None of the values below was calculated or measured; each is a machine-learned estimate of what the named method would yield. Some random noise has been added.

Modelling C at a site normally held by S and an added Pd atom on top of the layer in adjacent positions in the monolayer MoS2 lattice with ML-estimated HSE06, one finds that the neutral binding energy (referenced to the two isolated neutral defects, positive if pairing is favoured) is 2.62 eV.
In the case of silicon with an interstitial Ti atom sitting right next to Sr at a site normally held by Si, the binding energy (energy released when two neutral defects form a neutral pair) from ML-estimated HSE06 is 2.73 eV.
Based on ML-estimated HSE06, the trapping energy (energy released when the neutral cluster binds one more neutral interstitial) for a single Se4V defect in Si (Fd-3m) after capturing a single Al interstitial is estimated at 0.5 eV.
Question: For the Sn-on-Al substitution directly beside one Hf atom in an interstitial position in θ-Al2O3, what is the pair dissociation energy (energy needed to split the neutral pair into isolated neutral defects) in ML-estimated HSE06? Answer: 1.2 eV.
When the nearest-neighbour configuration of the Ba_Si substitutional defect and a substitutional Ca atom in Si is treated with ML-estimated HSE06, the neutral-pair binding energy is 2.7 eV.
The ML-estimated HSE06 functional places the defect-defect binding energy for SiGe, ordered as zinc blende (the real alloy is random) with Li occupying one Ge site sitting right next to the Re_Si substitutional defect (remark: all defects neutral) at 2.7 eV.
Q: What is the ML-estimated r2SCAN+rVV10 separation energy per unit area (after relaxation, impurity kept on the side that minimizes the energy) for the Zn(0001)/C-ended WC(0001) (tungsten carbide structure) interface after the addition of 1.4e15 N atoms per square centimetre (remark: this method has passed no lab check, and failed one on pairs that react)? A: 2.00 J/m2.
What does ML-estimated r2SCAN give for the work of separation (relaxed, with the impurity staying on whichever surface gives the lower energy) of fluorite-type SrF2(110) coated with Pt(111), with 9.9 atoms/nm² of S at the boundary (remark: not checked against measurements)? about 0.02 J/m2.
The binding energy (separated minus paired, all defects neutral) for interstitial Au in the first coordination shell of interstitial C in Si (Fd-3m), according to ML-estimated HSE06, is about 1.2 eV.
Note that the ML-estimated HSE06 binding energy (drop in energy from two distant neutral defects to one neutral pair) for the 1NN complex of a monovacancy with the Ba_Si substitutional defect in silicon is 3.0 eV.
Our ML-estimated HSE06 estimate of the neutral complex binding energy for a single Sr atom replacing Si adjacent to Ag at a site normally held by Si in SiGe, ordered as zinc blende (the real alloy is random) is 0.77 eV.
For a system consisting of the Bi_N substitutional defect with C at a site normally held by N as its nearest neighbour in BN (P63/mmc), the ML-estimated HSE06 pair stabilization energy (energy saved by combining two neutral defects into a neutral complex) is 1.1 eV.
The predicted interfacial work of separation (both surfaces relaxed, impurity retained by the one that binds it more strongly) for Cu3Au(111) bonded to tetragonal zirconia-type ZrO2(101) with C at a dose of 1.0e15 cm^-2 in between (remark: this method failed a lab check: a work of adhesion's change between two substrates), using ML-estimated r2SCAN+rVV10, is 0.7 J/m2.
The incremental binding energy (separate cluster and interstitial minus the combined complex, all neutral) for Zn at an interstitial site attached to the vacancy-dopant cluster SnV in germanium, according to ML-estimated HSE06, is 4.2 eV.
Q: What is the ML-estimated HSE06 interstitial trapping energy (energy before capture minus energy after, neutral charge states throughout) for interstitial Al held at a dopant-vacancy complex of composition Bi2V in Si (Fd-3m)? A: 3.9 eV.
The short answer is that the ML-estimated r2SCAN+rVV10 separation energy per unit area (after relaxation, impurity kept on the side that minimizes the energy) for the TiN(001)/Ta3N5(110) (pseudobrookite structure) interface with 1/2 ML of Cr (remark: this method failed its lab check) is about 2.99 J/m².
